Surrogate-model predictions

Within estimated r²SCAN+rVV10, cubic ZnSe(110) deposited on tetragonal AlGaAs2(112) [zincblende (110)] is found to have a work of separation of 1.44 J/m2.